Estimated by a model fitted to DFT

zincblende AsB, B-vacancy-assisted migration of B-site Nb, doubly positive / estimated DFT (r2SCAN) / migration barrier 3.91 eV
rhombohedral LiO3Ta, Te_i migration, doubly positive / estimated DFT (r2SCAN) / migration barrier 1.77 eV